ML-DFT (r2SCAN) gives WCu2C2 (P3m1) a predicted band gap of 0.00 eV. ML-HSEsol gives Ir3Te4Se2 (C2/m) a predicted band gap of 0.00 eV.